Predictions of a model fitted to DFT (not simulated directly)

ML-r²SCAN with HSE06's shift run on Si-Al-Zr-O-N glass (cation ratio Si:Al:Zr = 79:16:5, N/(N+O) = 0.4) (remark: a learned potential made the glass; this method failed a lab check) finished: estimated Tauc gap = 4.23 eV
ML-r²SCAN run on NiRu3Ga4 (space group Pmmm) finished: plasma frequency = 5.14 eV
ML-r²SCAN+rVV10 run on cesium oxide (10-14)/BaMg2P2(0001) junction, coincidence cell 2 (remark: this method failed a lab check) finished: work of separation = 0.96 J/m²
ML-r²SCAN+rVV10 run on SnBiOx glass (Sn:Bi = 56:44) (remark: a learned potential made the glass) finished: formation energy = -1.63 eV/atom
ML-r²SCAN run on ZrAg on top of zinc telluride (001) finished: interface energy = -0.09 J/m²
ML-r²SCAN run on SnLaCuGaO5 (space group Cc) finished: formation energy = -2.07 eV/atom
ML-r²SCAN+rVV10 run on monolayer arsenene/iridium oxide (110) finished: unrelaxed work of separation = 2.10 J/m²
ML-r²SCAN+U run on Li2CrVO4 (space group P4/mmm) finished: electron effective mass = 3.1 m_e
ML-HSE06 run on trigonal potassium hexafluorogermanate, sulfur at the fluorine position (remark: further charges may be stable) finished: transition level above valence band (0/-1) = 5.59 eV
ML-r²SCAN run on 1:2 ordered perovskite barium zinc tantalate (remark: without LO-TO splitting) finished: highest zone-center phonon = 815 cm-1
ML-r²SCAN run on Zr6AuSb2 (space group P-62m) finished: shear modulus = 63 GPa
an ML model of a dielectric-dependent hybrid with spin–orbit coupling run on PbGe0.75Ti0.25O3/silver tantalate heterostructure, pseudomorphic on SrTiO3(001) (remark: this method failed a lab check) finished: electron barrier from the first layer into the second = 0.31 eV